formula; theory; remark; electron injection barrier [eV]
chalcopyrite AgAlTe2(101) with a MAX-phase Zr2InN(0001) overlayer; ML-r²SCAN+rVV10 with HSE06 band edges; this method failed a lab check; 0.91